Formula, Symmetry, System, Functional, Remark, Result
PdScIn3, P3m1, -, ML-r2SCAN+rVV10, -, shear modulus 33.0 GPa
In₂O₃ (100) (Ia3̄)/GeTe (111) (Fm3̄m) stack, -, -, ML-r2SCAN+rVV10 with HSE06 band edges, -, valence offset (film less substrate) -3.27 eV
CeFe4Se, P6/mmm, (11-22) surface, ML-r2SCAN meta-GGA, -, surface energy 1.34 J/m2
(301)-oriented CoFe₈ surface, "I4/mmm, no. 139", -, ML-r2SCAN meta-GGA, -, work function 4.85 eV
"amorphous Ta–B–Zr–Al–O (18.2 at.% Ta, 5.7 at.% B, 4.5 at.% Zr, 3.5 at.% Al and 68.2 at.% O)", -, -, ML-r2SCAN+rVV10, a learned potential made the glass, density 6.19 g/cm³
Co (0001)/YPO₄ (100) (zircon structure), -, -, ML-r2SCAN+rVV10 with HSE06 band edges, -, electron barrier 3.66 eV
CaLaNi₂O₆, "P2₁/m, no. 11", -, ML-r2SCAN+U, -, plasma frequency 2.30 eV
Pmmn Ag3Sn(001) on P3121 Te(10-10), -, -, ML-r2SCAN+rVV10 with HSE06 band edges, this method failed a lab check, electron barrier 0.21 eV
Cu₃Ga₃Se₂Te₄, "C2, no. 5", "point defect V_Ga[0], Ga-rich chemical potentials", ML-r2SCAN+rVV10, -, defect formation energy 1.86 eV
"amorphous Hf–Ta–W–O (16.2 at.% Hf, 7.8 at.% Ta, 6 at.% W and 70 at.% O)", -, -, ML-r2SCAN+rVV10, a learned potential made the glass, formation energy -3.16 eV/atom
C₁₀La₄Y, "Fmmm, no. 69", -, ML-r2SCAN meta-GGA, -, shear modulus 47.8 GPa
BiI₃MnTe, "P3m1, no. 156", point defect Hᵢ, "an ML model of the study of a defect (r2SCAN+rVV10, against HSE06's band edges)", further charges may be stable, "defect's formation energy in mid-gap, under the growth that favours it 1.77 eV"